Surrogate-model predictions

HfO2 (space group Pca21), Br on O's site next to La on Hf's site by ML-HSE (remark: shallow levels aren't counted) → (0/2-) thermodynamic transition level above the valence band edge 5.28 eV
4H-silicon carbide, Y(C)-Ga(C) associate by surrogate HSE (remark: shallow levels aren't counted) → (0/-) thermodynamic transition level above the valence band edge 1.95 eV
zinc-blende Si0.5Ge0.5, Mg(Si)-B(Si) associate, ordered mixed crystal by ML-predicted HSE (remark: shallow levels aren't counted) → (2-/3-) thermodynamic transition level above the valence band edge 0.77 eV
β-Ga2O3 (space group C2/m), interstitial Cu next to interstitial K by ML-HSE (remark: shallow levels aren't counted) → (3+/2+) thermodynamic transition level above the valence band edge 1.5 eV